(110) K$_4$Na$_2$Hg$_3$Cl$_{12}$ surface (space group Pbam), from the bulk band edges
functional: ML-r²SCAN+U
ionization energy: 6.57 eV

WGe$_2$ on BAs (001)
functional: ML-r²SCAN
interface energy: 1.33 J/m²